Learned estimates of DFT results for known or invented materials (not calculations).

Crystal, Theory, Remark, Result
monolayer BiOBr on ZrTe2, ML-r²SCAN+rVV10, -, work of adhesion W_adh for rigid separation 0.2 J/m2
a-La0.7Al0.3O1.5/GaAs gate stack, ML-r²SCAN with hybrid band edges, a learned potential made the glass; this method failed a lab check, ΔEc (barrier for electrons) 2.2 eV